Machine-learning estimates, not calculations

C [Fd-3m], interstitially diffusing Sc with charge +1, diamond-cubic by surrogate HSE06 → hopping barrier for long-range diffusion 2.02 eV